Within ML-r²SCAN+rVV10, the (102) surface of C8H12CoN2O4S (#4) (from the bulk band edges) is found to have a valence band maximum below the vacuum level of 5.23 eV.
Ni2V4MoO15 (P-1) (at 300 K) was studied in ML-r²SCAN+U, where its lattice thermal conductivity without isotope scattering equals 3.15 W m-1 K-1.
Within ML-r2SCAN, Cd2 Cu1 (#139) is found to have a plasma frequency of 8.69 eV.
Within ML-r2SCAN, the (221) surface of Ho3BeB (Pm-3m) is found to have a WF of 3.00 eV.
Within ML-r2SCAN, the (20-3) surface of Al5 Fe6 V1 (#12) is found to have a WF of 4.55 eV.
non-crystalline Sb51Te31S18 was studied in an ML model of a learned potential, where its mass density equals 5.59 g/cm^3.
B5 Nb6 (#12) was studied in ML-r2SCAN (remark: without LO-TO splitting), where its maximum zone-center phonon frequency (no LO-TO splitting) equals 697 cm^-1.
non-crystalline Si0.83W0.17O1.447N0.482 was studied in ML-r²SCAN+rVV10 (remark: a learned potential made the glass), where its mass density equals 3.50 g/cm^3.